Estimates for ideal, clean interfaces

Cr₃C (011) covered by Ti₅Al₂C₃ (0001) | ML-estimated r2SCAN+rVV10 | work of separation 4.59 J/m²
YCuS₂ (100) covered by AlTi₄N₃ (0001) | ML-estimated r2SCAN+rVV10 (remark: this method failed a lab check: work of separation) | work of separation 2.14 J/m²
Ti₂O₃ (01-12) covered by Hf₂Ge (101) | ML-estimated r2SCAN+rVV10 | work of separation 2.25 J/m²
LaSF (001) covered by ZrCl₂ (0001) | ML-estimated r2SCAN+rVV10 | work of separation 0.23 J/m²